Compound & Space group & Method & SOC-induced conduction-band spin splitting [meV] \\
\hline
ZnCa$_{2}$TeO$_{6}$ & #225 & ML-r2SCAN with spin–orbit coupling & 0 \\
Sc$_{2}$TeS$_{2}$ & #160 & ML-r2SCAN with spin–orbit coupling & 0 \\
Rb2GeSe3 & C2/m & ML-r2SCAN with spin–orbit coupling & 0 \\
Zr$_{2}$O$_{9}$N$_{2}$ & #12 & ML-r2SCAN with spin–orbit coupling & 0 \\
NiBa$_{2}$F$_{6}$ & #164 & ML-r2SCAN with spin–orbit coupling & 0 \\
MgPb$_{4}$SeS$_{4}$ & #123 & ML-r2SCAN with spin–orbit coupling & 0 \\
C$_{10}$H$_{10}$N$_{5}$O$_{6}$Be & #2 & ML-r2SCAN with spin–orbit coupling & 0 \\
KCd$_{2}$Se$_{2}$O$_{7}$H & #14 & ML-r2SCAN with spin–orbit coupling & 0 \\
Tl$_{2}$SnB$_{2}$O$_{6}$ & #166 & ML-r2SCAN with spin–orbit coupling & 0 \\
LiY(NH2)4 & Cc & ML-r2SCAN with spin–orbit coupling & 0 \\
PtNiTeS$_{6}$ & #14 & ML-r2SCAN with spin–orbit coupling & 0 \\
CsRbH2SeS & I4/m & ML-r2SCAN with spin–orbit coupling & 0 \\
cubic MoZnSr$_{2}$O$_{6}$ & - & ML-r2SCAN with spin–orbit coupling & 0 \\
Au$_{2}$SrSiSe$_{4}$ & #23 & ML-r2SCAN with spin–orbit coupling & 1 \\
TcCuCsBr$_{6}$ & #149 & ML-r2SCAN with spin–orbit coupling & 3 \\
YKAs$_{2}$O$_{7}$ & #14 & ML-r2SCAN with spin–orbit coupling & 0 \\
Na2K2Cd3O5 & P-1 & ML-r2SCAN with spin–orbit coupling & 0 \\
TlTiO(PO$_{4}$) (thallium titanyl phosphate) & #52 & ML-r2SCAN with spin–orbit coupling & 0 \\
MgN$_{4}$H$_{10}$S$_{2}$O$_{8}$ & #2 & ML-r2SCAN with spin–orbit coupling & 0 \\
Ag$_{8}$Tl$_{8}$HfCe$_{3}$S$_{16}$ & #15 & ML-r2SCAN with spin–orbit coupling & 0 \\
InNa$_{2}$CsCl$_{6}$ & #146 & ML-r2SCAN with spin–orbit coupling & 0 \\
AlMgCuTe$_{3}$ & #14 & ML-r2SCAN with spin–orbit coupling & 0 \\
InErBaO$_{4}$ & #14 & ML-r2SCAN with spin–orbit coupling & 0 \\
YbRbFr$_{2}$Cl$_{6}$ & #225 & ML-r2SCAN with spin–orbit coupling & 0 \\
C$_{2}$H$_{5}$Cd$_{2}$N$_{5}$Se$_{8}$S$_{2}$ & #2 & ML-r2SCAN with spin–orbit coupling & 0 \\
Ba5Sr5Sb4O4 & P4/mmm & ML-r2SCAN with spin–orbit coupling & 0 \\
HfTiSi4O12 & C2/m & ML-r2SCAN with spin–orbit coupling & 0 \\
Rh$_{3}$Cu$_{4}$NbS$_{8}$ & #217 & ML-r2SCAN with spin–orbit coupling & 0 \\
Be2SeS & I-42d & ML-r2SCAN with spin–orbit coupling & 0 \\
Ag2Bi2Al2Se3Cl8 & P-62c & ML-r2SCAN with spin–orbit coupling & 2 \\
TiCaN$_{2}$ & #13 & ML-r2SCAN with spin–orbit coupling & 0 \\
SrGa2O4 & P6122 & ML-r2SCAN with spin–orbit coupling & 0 \\